Rough figures, taken from calculations and perturbed at random

Within approximate HSE06, Mn_Ga–V_N in gallium(III) nitride is found to have an Eb for Mn_Ga′ + V_N× ⇌ (Mn_Ga–V_N)′ (positive if bound) of 1.86 eV.

N_i–N_i in monoclinic hafnia (P21/c, no. 14) was studied in approximate HSE06 (remark: N_i–N_i(+6) may not be converged; N_i can rearrange into a lower defect), where its Eb for N_i••• + N_i••• ⇌ (N_i–N_i)•••••• (positive if bound) equals -1.01 eV.

Within approximate HSE06, Ga_Si–O_C in 4H-silicon carbide is found to have an Eb for neutral defects (positive if bound) of 3.22 eV.